Estimates, from a fitted model

For each compound: ML-estimated band gap energy [electron volts]; ML-estimated θ_D [K]; ML-estimated rigidity modulus [GPa]
CaFe1.9Hg0.1Se3 = 0.65 220 19.6
GaNa3Sb2 = 0.83 210 11.9
B4Rb2S7 = 3.28 230 10.7
Cu4Sb3S8Br = 1.17 260 21.7
Cs2CaV2In6O16 = 3.00 350 40.3
cesium zinc trifluoride = 7.74 270 23.0
Zn0.2Mn0.8S = 2.99 290 21.8
EuLuO3 = 3.81 380 73
Ta3Ca2KO10 = 3.91 410 66
Ge0.85Mn0.15O2 = 3.46 540 68
Fe2BaN2 = 0.54 380 53
Dy1.88Yb0.12O3 = 5.19 390 67
Sr2Te3S2P2 = 1.56 200 16.3
PbCsAsO4 = 3.93 200 15.6
Ag2ZrH2S2O6 = 3.48 260 18.2
RbNb3Mo2O12 = 1.87 400 51
RbSbS4 = 2.27 180 9.1
SnAl4S7 = 3.38 300 19.3
Sr2TeMoO7 = 3.76 300 26.9
Nb2Na3AsTe11 = 0.81 160 10.6
AlCs3S3 = 3.85 150 7.8
GaP0.97Bi0.03 = 2.10 420 53
VBiO3 = 0.88 370 67
PbTe0.5Se0.315O0.035S0.15 = 0.37 170 24.1
Fe0.17ZrSe1.9Te0.1 (P-3m1, No. 164) = 0.32 230 26.3
Zn4K10Ge4Se17 = 2.39 190 11.4
Sm2K2Sb2Se9 = 1.40 180 14.3
O4Sr2Te = 3.73 290 26.6
LaMo1.2B4.8 = 0.43 690 160
BiLiSe2 = 0.21 200 21.0
CrSmSe3 = 0.66 270 40.1
LaZn2RbBr2O3 = 5.00 210 17.3